Estimated by a model fitted to DFT

Formula & Case & Method & Remark & Result \\
\hline
argutite (GeO$_{2}$) & $\mathrm{Cu_{Ge}}$–$\mathrm{V_{O}}$ center & ML-HSE06 & - & binding energy E$_{b}$ (isolated defects minus complex) for $\mathrm{Cu_{Ge}}^{3-}$ + $\mathrm{V_{O}}^{2+}$ -> ($\mathrm{Cu_{Ge}}$–$\mathrm{V_{O}}$)$^{-}$ 3.53 eV \\
m-HfO$_{2}$ & $\mathrm{Lu_{Hf}}$–$\mathrm{Fe_{i}}$ center & estimated HSE06 & shallow levels aren't counted & (+/2+) charge transition level above the VBM 2.1 eV \\